Rough figures, taken from calculations and perturbed at random.

The entry for P_Si at the a-Ti0.50(Si,Ge)0.50/Si0.5Ge0.5 contact (sample 16, plane 1, site 2, neighbors: 2 Ti, 2 Ge, 1 Si) records the approximate r2SCAN (VASP, relaxed) energy change on segregation from the bulk as about -1.13 eV.
Based on approximate r2SCAN meta-GGA, the upper bound to the energy barrier for migration in three dimensions for H_i diffusion in monoclinic O2Zr (q=+1) is estimated at about 1.27 eV.
At the approximate PBE0 level, the (-/3-) level relative to the valence band maximum for the Ga–Ge complex (Ga_Al–Ge_Al) in α-Al2O3 (R-3c, no. 167) (remark: some electrons of Ga_Al–Ge_Al(-3) may be the host's own) is about 7.9 eV.
The table lists the approximate HSE06 hybrid DFT highest transition state energy for dopant hopping for vacancy-assisted diffusion of substitutional Ge on Sc sites in bixbyite O3Sc2 (q=-2) as about 2.26 eV.
If approximate r2SCAN meta-GGA is used for Cu_i diffusion in diamond-cubic C (q=0, unpaired electrons: 1), the resulting migration barrier for 3D diffusion is about 0.4 eV.
Approximate HSE06 hybrid DFT predicts the binding energy Eb for neutral pair from neutral constituents (positive = bound) for the Be–Te complex (Be_Ga–Te_Sb) in GaSb to be about 1.72 eV.
For the Si(111)–WB interface (remark: this method failed its lab check), the barrier height ΦBp at the approximate r2SCAN with HSE06 band edges level of theory is 0.5 eV.
Within the approximate r2SCAN meta-GGA approximation, the upper bound to the energy barrier for migration in three dimensions for Mn_i diffusion in monoclinic HfO2 (q=+3, unpaired electrons: 4) takes the value 2.6 eV.
Note that the approximate HSE06 hybrid DFT binding energy Eb for neutral pair from neutral constituents (positive = bound) for a germanium–silicon divacancy (V_Ge–V_Si) in zincblende GeSi (an ordered alloy) (remark: v_Ge–v_Si(0) can rearrange into a lower defect; v_Ge–v_Si can rearrange into a lower defect; v_Ge(0) can rearrange into a lower defect) is 1.41 eV.
Checked the approximate HSE06 hybrid DFT binding energy Eb for (Nb_Ti–V_Ti)⁺ from Nb_Ti⁺ + V_Ti⁰ (positive = bound) for Nb on Ti's site next to a vacancy of Ti in anatase TiO2 (I41/amd) (remark: the host may rearrange around Nb_Ti–v_Ti(+1); the host may rearrange around v_Ti(0)) and got 0.42 eV.
Evaluating the migration barrier for 3D diffusion for Ru_i diffusion in GaP (q=+2) (remark: At the highest saddle the closed shell isn't the lowest electronic state; If the spin changes on the way, to 2 unpaired electrons, the barrier in r2SCAN in the smaller cell could be as low as 1.57 eV) with approximate r2SCAN meta-GGA gives about 1.97 eV.
For the electron barrier from Ga2AsP into BaCl2 of the BaCl2(100) [Pnma]/Ga2AsP(100) [P-4m2] [zincblende (110)] interface, approximate r2SCAN+rVV10 with HSE06 band edges yields 0.68 eV.
